ML-r2SCAN+rVV10 gives HoAs (100) deposited on InF3 (01-12), lattice match 2 (remark: this method failed a lab check) a work of separation of 1.16 J/m².

ML-r2SCAN+rVV10 predicts that LaSe (100) deposited on Si3Ge (112) [diamond structure (110)] (remark: this method failed a lab check) has a work of separation of 1.76 J/m².

ML-r2SCAN+rVV10 predicts that Fm-3m Ir(110) on Pnnm CuSe2(010) (remark: this method failed a lab check) has a work of separation of 2.90 J/m².

ML-r2SCAN+rVV10 gives CoSi2 (111) deposited on RbLuO2 (10-14) (remark: this method failed a lab check) a work of separation of 1.08 J/m².

ML-r2SCAN+rVV10 gives R-3m MgAl2Se4(0001) on P-3c1 Mg4Nb2O9(0001) (remark: this method failed a lab check) a work of separation of 0.38 J/m².

ML-r2SCAN+rVV10 predicts that P-3m1 MgI2(0001) on Fd-3m MgAl2O4(111) (remark: this method failed a lab check) has a work of separation of 0.60 J/m².

ML-r2SCAN+rVV10 gives MgI2 (0001) deposited on CuBS2 (110) (remark: this method failed a lab check) a work of separation of 0.20 J/m².

ML-r2SCAN+rVV10 predicts that Ca (100) deposited on WSe2 (0001) (remark: this method failed a lab check) has a work of separation of 0.82 J/m².

ML-r2SCAN+rVV10 predicts that Fm-3m CaTe(100) on F-43m AlSb(100), fit 2 (remark: this method failed a lab check) has a work of separation of 0.65 J/m².

ML-r2SCAN+rVV10 predicts that Fm-3m ZrB12(111) on Fd-3m ZnGa2O4(111) (remark: this method failed a lab check) has a work of separation of 2.88 J/m².

ML-r2SCAN+rVV10 gives BaPd (010) deposited on YScO3 (100) (remark: this method failed a lab check) a work of separation of 0.73 J/m².

ML-r2SCAN+rVV10 gives V2C (010) deposited on HfSiO4 (110) (remark: this method failed a lab check) a work of separation of 1.94 J/m².

ML-r2SCAN+rVV10 gives SrBi2Ta2O9 (110) deposited on HgCdTe2 (100) [zincblende (110)] (remark: this method failed a lab check) a work of separation of 0.47 J/m².

ML-r2SCAN+rVV10 gives SrBiO3 (011) deposited on Ge (111) (remark: this method failed a lab check) a work of separation of 1.89 J/m².

ML-r2SCAN+rVV10 gives Pt3Si (11-1) deposited on CdSnAs2 (110) (remark: this method failed a lab check) a work of separation of 1.87 J/m².

ML-r2SCAN+rVV10 gives V3Si (111) deposited on Zn2V2O7 (021) (remark: this method failed a lab check) a work of separation of 3.17 J/m².

ML-r2SCAN+rVV10 gives P4/mmm NbRu(101) on P63/mmc Mg(0001), fit 2 (remark: this method failed a lab check) a work of separation of 2.57 J/m².

ML-r2SCAN+rVV10 gives Ta3B2 (110) deposited on BaMg2Sb2 (0001) (remark: this method failed a lab check) a work of separation of 2.24 J/m².

ML-r2SCAN+rVV10 gives Nd2S3 (100) deposited on SrTiO3 (110) (remark: this method failed a lab check) a work of separation of 1.15 J/m².

ML-r2SCAN+rVV10 predicts that Pm-3m TmMg(110) on Pm-3m TiIr3(111) (remark: this method failed a lab check) has a work of separation of 4.16 J/m².

ML-r2SCAN+rVV10 gives I41/amd WB(001) on C2/m AlNbO4(001) (remark: this method failed a lab check) a work of separation of 1.17 J/m².

ML-r2SCAN+rVV10 predicts that Ni3Ge (110) deposited on Li3Sb (110) (remark: this method failed a lab check) has a work of separation of 2.33 J/m².

ML-r2SCAN+rVV10 predicts that LiCl (100) deposited on LiZnN (100), lattice match 3 (remark: this method failed a lab check) has a work of separation of 0.71 J/m².

ML-r2SCAN+rVV10 predicts that ScGe (010) deposited on TeO3 (01-12) (remark: this method failed a lab check) has a work of separation of 5.30 J/m².

ML-r2SCAN+rVV10 gives Cmcm ZrSi2(010) on P63/mcm Ti5Si3(10-10) (remark: this method failed a lab check) a work of separation of 4.67 J/m².

ML-r2SCAN+rVV10 predicts that Co2AlSi2 (11-20) deposited on SnO2 (100) (remark: this method failed a lab check) has a work of separation of 2.13 J/m².

ML-r2SCAN+rVV10 predicts that I4/mmm TiAl3(101) on P63/mmc MnTe(10-10) (remark: this method failed a lab check) has a work of separation of 1.55 J/m².

ML-r2SCAN+rVV10 gives Pnma Co2Si(101) on Fm-3m TaN(100), fit 2 (remark: this method failed a lab check) a work of separation of 3.53 J/m².

ML-r2SCAN+rVV10 gives P-3m1 TiSe2(0001) on P4/mbm RbAlF4(001) (remark: this method failed a lab check) a work of separation of 0.18 J/m².

ML-r2SCAN+rVV10 predicts that Fd-3m TiW(100) [bcc (100)] on Pm-3m LaMg(110) (remark: this method failed a lab check) has a work of separation of 2.44 J/m².

ML-r2SCAN+rVV10 predicts that Ta5N6 (10-10) deposited on Co2FeSi (110) (remark: this method failed a lab check) has a work of separation of 3.70 J/m².

ML-r2SCAN+rVV10 predicts that TaAs2 (100) deposited on cubic PbTiO3 (100) (remark: this method failed a lab check) has a work of separation of 1.31 J/m².